Estimates for ideal, clean interfaces

Na2S(110)/GaS(0001) by ML-r²SCAN+rVV10 → work of separation per unit area 0.27 J/m^2
LaZn(100)/BaMg2P2(0001) by ML-r²SCAN+rVV10 (remark: this method failed a lab check: work of separation) → work of separation per unit area 1.39 J/m^2
Rh(001) on a rhombohedral MoB2-structured MoB2(01−12) substrate by ML-r²SCAN+rVV10 (remark: this method has passed no lab check, and failed one on pairs that react) → interface separation energy 4.84 J/m^2
YbIn(110)/MoP(10-11) by ML-r²SCAN+rVV10 → work of separation per unit area 2.78 J/m^2
BaO2(001)/CuGaO2(01-12) by ML-r²SCAN+rVV10 → work of separation per unit area 0.55 J/m^2
Fm-3m Al(100) on P-4m2 Ga2AsP(100) [zincblende (110)] by ML-r²SCAN+rVV10 (remark: this method failed a lab check: work of separation) → work of separation per unit area 1.3 J/m^2
ScAs(100)/Zr5Si3(10-10) by ML-r²SCAN+rVV10 → work of separation per unit area 2.37 J/m^2
Cr2AlC(0001)/TaNi3(001) by ML-r²SCAN+rVV10 → work of separation per unit area 5.27 J/m^2
PtGe2(110)/SrZn2As2(0001) by ML-r²SCAN+rVV10 (remark: this method failed a lab check: work of separation) → work of separation per unit area 0.78 J/m^2
ErMg(100)/Ta2B(101) by ML-r²SCAN+rVV10 → work of separation per unit area 3.39 J/m^2
TbMg(110)/NiS(02-21) by ML-r²SCAN+rVV10 → work of separation per unit area 3.07 J/m^2
Co2FeAl(100)/NdMg2(100) by ML-r²SCAN+rVV10 → work of separation per unit area 3.14 J/m^2